Surrogate-model predictions

2H-MoS2 in P63/mmc, Ba on Mo's site next to La on Mo's site by surrogate HSE06 => binding energy (positive if they attract) (Fermi level at the conduction band's bottom) -0.25 eV
GaN (gallium nitride), Hᵢ-Hf_Ga pair by ML-HSE06 => binding energy (positive if they attract) (between neutral defects) 1.92 eV
bixbyite Y₂O₃, pair made of a vanadium interstitial defect and the yttrium vacancy by ML-estimated HSE06 => binding energy (positive if they attract) (between neutral defects) 9.45 eV
C in Fd-3m, N on C's site next to interstitial Cl by ML-predicted HSE06 => binding energy (positive if they attract) (N_C(+1) + Cl_i(+1) → N_C–Cl_i(+2)) -0.22 eV
theta-Al₂O₃ in #12, V_O-Lu_Al pair by ML-estimated HSE06 => binding energy (positive if they attract) (Lu_Al(0) + v_O(-1) → Lu_Al–v_O(-1)) 0.96 eV
ZrSiO4 in I41/amd, Ba on Zr's site next to Ca on Zr's site by ML-predicted HSE06 => binding energy (positive if they attract) (Fermi level at mid-gap) -1.06 eV
2H-WS₂, Wᵢ-Ga_W pair by ML-HSE06 => binding energy (positive if they attract) (Ga_W(-2) + W_i(+2) → Ga_W–W_i(0)) 2.68 eV
MgO (magnesium oxide), Cuᵢ-Li_Mg pair by estimated HSE06 => binding energy (positive if they attract) (Li_Mg(-1) + Cu_i(+2) → Li_Mg–Cu_i(+1)) 1.51 eV
rutile SnO2 in P42/mnm, Re on Sn's site next to interstitial Cl by surrogate HSE06 => binding energy (positive if they attract) (between neutral defects) 0.36 eV
monoclinic Ga₂O₃, Zn_Ga-Na_Ga pair by estimated HSE06 => binding energy (positive if they attract) (Fermi level at the conduction band's bottom) -0.81 eV
AlN (aluminum nitride), Li_Al-As_N pair by ML-HSE06 => binding energy (positive if they attract) (As_N(+2) + Li_Al(+1) → As_N–Li_Al(+3)) 5.17 eV
4H-SiC in #186, Crᵢ-Coᵢ pair by ML-estimated HSE06 => binding energy (positive if they attract) (Co_i(+1) + Cr_i(+2) → Co_i–Cr_i(+3)) -0.5 eV